These calculated values have been blurred a little, so none is exact.

Using approximate HSE06, we find that the binding energy of the complex for neutral defects (> 0 is attractive) for a Ca substitutional on La next to an O vacancy (CaLa–VO) in rhombohedral perovskite LAO is about 3.8 eV.
In approximate HSE06, the binding energy of the complex for neutral defects (> 0 is attractive) associated with B on N's site next to Mg on B's site in h-BN (P63/mmc) is about 3.1 eV.
With exchange and correlation described by approximate HSE06, the binding energy of the complex for neutral defects (> 0 is attractive) for a Ga vacancy next to a Li interstitial (V_Ga–Li_i) in gallium arsenide (remark: the atom fills the vacancy; v_Ga can rearrange into a lower defect) is about 2.58 eV.
As for an oxygen divacancy (VO–VO) in o-hafnia (Pca21, orthorhombic), the binding energy of the complex for neutral defects (> 0 is attractive) with approximate HSE06 comes out at -0.19 eV.
The approximate HSE06 number for the binding energy of the complex for neutral defects (> 0 is attractive) of a substitutional In atom next to a substitutional In atom (InSi–InSi) in silicon is about 0.9 eV.
Property: binding energy of the complex for neutral defects (> 0 is attractive); system: a Sr substitutional on Hf next to an O vacancy (SrHf–VO) in monoclinic hafnia (P21/c, monoclinic) (remark: the host may rearrange around Sr_Hf(0)); approximate HSE06 value: about 6.89 eV.
For a Sn substitutional on In next to an In vacancy (SnIn–VIn) in indium phosphide (remark: Sn_In–v_In(0) can rearrange into a lower defect; Sn_In–v_In can rearrange into a lower defect; v_In(0) can rearrange into a lower defect; the host may rearrange around v_In(0); v_In can rearrange into a lower defect), approximate HSE06 gives the binding energy of the complex for neutral defects (> 0 is attractive) as 1.70 eV.
